Machine-learning estimates, not calculations

We ran surrogate r2SCAN+rVV10 on Pnma Ir₂Si(001) deposited on Cmcm CrB(111) and found that its work of separation per unit area is 3.78 J/m^2.